Surrogate-model predictions (not calculations):

We ran ML-DFT (r2SCAN) on the Mg-Al-Pd-Ru compound MgAlPdRu [F-43m, cubic] and found that its shear modulus is 87 GPa.

When the niobium tantalum oxide Nb2Ta2O7 [C2/m, monoclinic] is calculated with ML-r²SCAN+rVV10, the shear modulus is 68 GPa.

We ran ML-DFT (r2SCAN) on the Ba-Sr compound Ba7Sr2 [R-3, rhombohedral] and found that its shear modulus is 5.5 GPa.

We ran ML-r²SCAN+rVV10 on C36H42O2 [P-1, triclinic] and found that its shear modulus is 5.5 GPa.

We ran ML-DFT (r2SCAN) on TiAl4SiIr18 [P4/mmm, tetragonal] and found that its shear modulus is 160 GPa.

When the Sr-Zn-Sn compound Sr2Zn2Sn [C2/m, monoclinic] is calculated with ML-DFT (r2SCAN), the shear modulus is 23.6 GPa.

We ran ML-DFT (r2SCAN) on the V-W-Ru compound V5WRu4 [P4/mmm, tetragonal] and found that its shear modulus is 106 GPa.

When GeZn2SnAl [I-4m2, tetragonal] is calculated with ML-DFT (r2SCAN), the shear modulus is 21.3 GPa.

We ran ML-DFT (r2SCAN) on Li3Ta5Mn3F2Ge5 [I-4m2, tetragonal] and found that its shear modulus is 83 GPa.

When La5In3PdPt4S9 [P42/nnm, tetragonal] is calculated with ML-DFT (r2SCAN), the shear modulus is 33.3 GPa.

When SrLa2Si28N40 [Pccn] is calculated with ML-DFT (r2SCAN), the shear modulus is 119 GPa.

We ran ML-DFT (r2SCAN) on CuAs2O6 [C2/m] and found that its shear modulus is 69 GPa.

When ordered Sr0.25Ca0.75O [R-3m, rhombohedral] is calculated with ML-DFT (r2SCAN), the shear modulus is 75 GPa.

When Li2CaGeO4 [I-4] is calculated with ML-DFT (r2SCAN), the shear modulus is 36.4 GPa.

We ran ML-DFT (r2SCAN) on the hafnium titanium indium nitride Hf2Ti2InN3 [I-43m, cubic] and found that its shear modulus is 115 GPa.

We ran ML-r²SCAN+U on the calcium yttrium manganese oxide CaYMn2O6 [Pmn21, orthorhombic] and found that its shear modulus is 85 GPa.